amorphous SiO2/HfO2 gate stack with 75% Al–25% V oxide dipole layer | ML-DFT (r2SCAN) (remark: a learned potential made the glass; this method failed a lab check; the HfO2 is largely crystalline) | threshold-voltage change (ΔV_TH) 0.12 V
orthorhombic InGaN2 (110) [wurtzite (10-10)]/β-K2SO4 (100) heterojunction | ML-r2SCAN+rVV10 with HSE06 band edges | hole barrier from InGaN2 into K2SO4 2.7 eV
Sc12Ni5Zn (Immm) | ML-DFT (r2SCAN) | formation energy per atom -0.3 eV atom⁻¹
Te2Pb3WO12(001) surface (Amm2) | ML-DFT (r2SCAN) | ionization potential 6.2 eV